Surrogate-model predictions

formula & case & method & remark & result \\
\hline
monoclinic HfO2 & complex of a carbon-for-hafnium substitution and a tellurium-for-oxygen substitution & ML-predicted HSE06 hybrid DFT & shallow levels aren't counted & (2+/0) defect level above the top of the valence band 2.2 eV \\
m-ZrO2 & complex of an aluminum-for-zirconium substitution and a native zirconium interstitial & ML-estimated HSE06 hybrid DFT & shallow levels aren't counted & (+/0) defect level above the top of the valence band 4.62 eV \\